Machine-learning estimates, not calculations

estimated r²SCAN+rVV10 predicts that Re(0001) (P63/mmc) on InI(010) (Cmcm) (remark: this method failed a lab check: work of separation) has a W_sep of 1.26 J/m^2. estimated r²SCAN+rVV10 gives P6/mmm TaB2(10-11) on Ia-3 Ho2O3(110) (remark: this method failed a lab check: work of separation) a W_sep of 1.46 J/m^2. estimated r²SCAN+rVV10 gives NiB(010) (Cmcm) on NdSe(100) (Fm-3m) a W_sep of 2.07 J/m^2. estimated r²SCAN+rVV10 predicts that Im-3m V(100) on Fm-3m BaO(100) (remark: this method failed a lab check: work of separation) has a W_sep of 1.11 J/m^2. estimated r²SCAN+rVV10 gives Fd-3m TiW(111) [bcc (111)] on I-42d CaGeN2(001) (remark: this method failed a lab check: work of separation) a W_sep of 4.22 J/m^2. estimated r²SCAN+rVV10 predicts that MnGa(001) (P4/mmm) on ZrS(001) (P4/nmm) has a W_sep of 1.76 J/m^2. estimated r²SCAN+rVV10 gives WTe2(001) (Pmn21) on CoPt(100) (P4/mmm) a W_sep of 1.36 J/m^2. estimated r²SCAN+rVV10 gives Ti2AlN(0001) (P63/mmc) on Ca2Pt3O8(0001) (R-3m) (remark: this method failed a lab check: work of separation) a W_sep of 6.42 J/m^2. estimated r²SCAN+rVV10 predicts that PtS2(0001) (P-3m1) on Ba4Ta2O9(0001) (P63/m) has a W_sep of 0.32 J/m^2. estimated r²SCAN+rVV10 predicts that Ta2B(211) (I4/mcm) on Os(0001) (P63/mmc) has a W_sep of 5.93 J/m^2. estimated r²SCAN+rVV10 predicts that IrO2(110) (P42/mnm) on CaMg2N2(0001) (P-3m1) (remark: this method failed a lab check: work of separation) has a W_sep of 1.79 J/m^2. estimated r²SCAN+rVV10 gives WB2(0001) (P63/mmc) on B6As(0001) (R-3m) (remark: this method failed a lab check: work of separation) a W_sep of 5.91 J/m^2. estimated r²SCAN+rVV10 predicts that BaF2(110) (Fm-3m) on AcOCl(001) (P4/nmm) has a W_sep of 0.57 J/m^2. estimated r²SCAN+rVV10 gives YGe(001) (Cmcm) on SrCuAs(0001) (P63/mmc) (remark: this method failed a lab check: work of separation) a W_sep of 1.15 J/m^2. estimated r²SCAN+rVV10 predicts that Al(111) bonded to N-terminated TaN(11−21) (ε-TaN structure) (remark: this method has passed no lab check, and failed one on pairs that react) has a W_sep of 2.41 J/m^2. estimated r²SCAN+rVV10 gives Cd(10-10) (P63/mmc) on Ti3Al(10-10) (P63/mmc) a W_sep of 2.65 J/m^2. estimated r²SCAN+rVV10 predicts that Co(111) (Fm-3m) on BN(110) (F-43m) (remark: this method failed a lab check: work of separation) has a W_sep of 2.05 J/m^2. estimated r²SCAN+rVV10 predicts that LaNi2(111) (Fd-3m) on TaN(11-20) (P-6m2) has a W_sep of 3.47 J/m^2. estimated r²SCAN+rVV10 predicts that TiB2(10-11) (P6/mmm) on Pt2Si(101) (I4/mmm) has a W_sep of 2.89 J/m^2. estimated r²SCAN+rVV10 predicts that Pna21 CdP2(100) on P63mc AlN(11-20) has a W_sep of 1 J/m^2. estimated r²SCAN+rVV10 predicts that LaLuO3(100) (Pnma) on ZnFe2O4(110) (Fd-3m) has a W_sep of 2.68 J/m^2. estimated r²SCAN+rVV10 predicts that Fm-3m Au(110) on P4/mbm V3B2(110) has a W_sep of 4.35 J/m^2. estimated r²SCAN+rVV10 predicts that Fm-3m Al(100) on Cmcm YSi(001) has a W_sep of 1.69 J/m^2. estimated r²SCAN+rVV10 predicts that RbDyS2(10-14) (R-3m) on BaZrO3(110) (Pm-3m) has a W_sep of 0.93 J/m^2.